Neural-network predictions for real and hypothetical materials.

Crystal	Symmetry	Case	Theory	Result
(2 2 1)-oriented Ti3Si surface	P42/n	-	ML-r²SCAN	E_vac − E_F 3.79 eV
HgWO4	R-3	at 300 K	ML-r²SCAN	isotopically pure lattice thermal conductivity 1.63 W/(m·K)